Estimated by a model fitted to DFT

surrogate HSE06 run on m-HfO2, extra Cu atom between lattice sites and Li at an interstitial site side by side (remark: shallow levels aren't counted) finished: ε(+4/+3) − E_V = 0.46 eV
ML-estimated HSE06 run on 3C-SiC in F-43m, H interstitial next to a Na interstitial finished: complex binding energy for total charge 0 = 0.89 eV